an ML model of a dielectric-dependent hybrid+SOC predicts that KTa0.75Nb0.25O3/LaInO3 on KTaO3(001) (remark: this method failed a lab check) has a band offset CBM(LaInO3) − CBM(KTa0.75Nb0.25O3) of 1.7 eV. ML-r2SCAN+rVV10 predicts that hexagonal dihafnium sulfide (0001)/tetragonal VNi3(001) (remark: this method failed a lab check) has a work of separation of 4.9 J/m². ML-BEEF-vdW, on RPBE's structures gives Co2TiTaYbGe2N2(0 1 0) surface in Pbcm, No. 57 a COOH adsorption energy (BEEF-vdW) of -1.3 eV. ML-r2SCAN+rVV10 gives tetragonal hafnium dihydride (101)/titanium dioxide (110) (P4_2/mnm) (remark: this method failed a lab check) a work of separation of 1.8 J/m². ML-r2SCAN+rVV10 with HSE06 band edges gives P63/mmc Nb2AlC(0001) on Fm-3m CaF2(111), fit 4 (remark: this method failed a lab check) a φBn of 2.6 eV. ML-r²SCAN gives TaBa4SbO9 in F-43m, No. 216 (T = 300 K) a phonon thermal conductivity of the isotopically pure crystal of 2.1 W/m-K. ML-r²SCAN gives crystalline Ta3HfN4 on hafnium silicate, with 2 interfacial O atoms per nm² (remark: a learned potential made the glass; this method failed a lab check) an effective work function of 5.4 eV. ML-r²SCAN predicts that V2MnLi6O6 in P-3m1, No. 164 has a direction-averaged coefficient of linear thermal expansion (CLTE) at 300 K of 17 ppm/°C.